{"formula": "K2PaS3", "sg": "C2/m, #12", "xc": "ML-HSE06", "estimated E_g [eV]": 2.51}
{"formula": "Sr2Sn3O2F6", "sg": "P213", "xc": "ML-HSE06", "estimated E_g [eV]": 4.19}
{"formula": "ZnHf3O7", "sg": "R-3, #148", "xc": "ML-HSE06", "estimated E_g [eV]": 5.65}
{"formula": "La2Hf2O7", "sg": "Fd-3m, #227", "xc": "ML-DD-RSH-CAM with spin-orbit coupling", "estimated E_g [eV]": 7.23}